Approximate values from a learned model for possibly hypothetical materials (not simulated directly).

ML-r2SCAN+rVV10 gives a cubic ScAl₃ (110)/tetragonal SnO₂ (101) junction, coincidence cell 2 (remark: this method failed a lab check) a work of separation of 3.29 J m⁻².

ML-r2SCAN+rVV10 predicts that a NiAs-type RhTe (10-10)/tetragonal Ba₄Sb₂O (001) junction (remark: this method failed a lab check) has a work of separation of 0.70 J m⁻².

ML-r2SCAN+rVV10 predicts that a trigonal Ta₂C (01-11)/fcc Co (111) junction (remark: this method failed a lab check) has a work of separation of 4.26 J m⁻².

ML-r2SCAN+rVV10 gives a tetragonal SnO₂ (110)/hexagonal MoSe₂ (0001) junction (remark: this method failed a lab check) a work of separation of 0.40 J m⁻².